# Values estimated by a neural network

At the ML-HSE06 level, CoInNbSe3 (space group P21/m) shows a predicted band gap of 0.23 eV.
According to ML-G0W0 with spin-orbit coupling, Ra3Sc2UO9 (space group P-3m1) has a predicted band gap of 4.02 eV.
At the ML-HSE06 level, SrNd2Al2O7 (space group P4/nmm) (remark: 4f levels left out) shows a predicted band gap of 4.83 eV.
At the ML-HSE06 level, Ni2TiO4 (space group C2/m) shows a predicted band gap of 3.18 eV.
At the ML-GW (G0W0 from r2SCAN) level, Li8Hf3WO13 (space group R3) shows a predicted band gap of 5.72 eV.
According to ML-HSE06, Y4Co3SnB4 (space group Pmc21) has a predicted band gap of 0.00 eV.
At the ML-HSE06 level, CdFe2Se3S (space group P-3m1) shows a predicted band gap of 0.62 eV.
At the ML-HSE06 level, Ag3TeI (space group R3) shows a predicted band gap of 1.48 eV.
According to ML-HSE06, Ca2Ge3O8 (space group P21/c) has a predicted band gap of 4.92 eV.
According to ML-HSE06, Sr3Al3VIn3Fe6Si7 (space group I4/mmm) has a predicted band gap of 0.00 eV.
According to ML-HSE06, PbSm2ZrO7 (space group Pmm2) (remark: 4f levels left out) has a predicted band gap of 3.16 eV.
According to ML-HSE06, KMnO4 (space group Pnma) has a predicted band gap of 3.42 eV.
According to ML-HSE06, SrPtTeO6 (space group P312) has a predicted band gap of 4.10 eV.
According to ML-HSE06, Ba4Mg4Zn3CdTe12 (space group P2/m) has a predicted band gap of 1.83 eV.
At the ML-HSE06 level, L10 PdCd shows a predicted band gap of 0.00 eV.
At the ML-HSE06 level, Na3Ag3Sb2S6 (space group P-1) shows a predicted band gap of 2.37 eV.
According to ML-HSE06, Ba2CaIn2O6 (space group I4/mmm) has a predicted band gap of 2.23 eV.
At the ML-HSE06 level, KEuSiS4 (space group P21/m) shows a predicted band gap of 0.70 eV.
According to ML-HSE06, Na3LiNp2Te6 (space group C2/m) has a predicted band gap of 1.47 eV.
According to ML-HSE06, AlPNCl5 (space group P-1) has a predicted band gap of 5.43 eV.
At the ML-HSE06 level, Zr3Cr8Ga (space group P1) shows a predicted band gap of 0.00 eV.
According to ML-G0W0 with spin-orbit coupling, Sc3Ag3Sb4 (space group I-43d) has a predicted band gap of 0.64 eV.
At the ML-HSE06 level, Cs3Mo2O6F3 (space group P63/mmc) shows a predicted band gap of 5.47 eV.
At the ML-HSE06 level, Cd2AlAsSe2 (space group Pmn21) shows a predicted band gap of 1.69 eV.
At the ML model of an optimally tuned hybrid with spin-orbit coupling level, Cu3Mo2Al9O18 (space group P-1) shows a predicted band gap of 3.23 eV.
At the ML-HSE06 level, TiV2Te6 (space group C2/m) shows a predicted band gap of 0.00 eV.
At the ML-HSE06 level, Zr2OsPdSb2 (space group I-42d) shows a predicted band gap of 1.31 eV.
According to ML-HSE06, Ca2As6O11 (space group P1) has a predicted band gap of 4.22 eV.
According to ML-HSE06, C3H3N3S3 (space group P-1) has a predicted band gap of 3.05 eV.
At the ML-DD-RSH-CAM level, P2O5 (space group C2221) shows a predicted band gap of 10.37 eV.
According to ML-G0W0 with spin-orbit coupling, Y15Mg7Nb3O34 (space group P-1) has a predicted band gap of 2.02 eV.
According to ML-HSE06, Li3AmP2 (space group P-3m1) has a predicted band gap of 0.00 eV.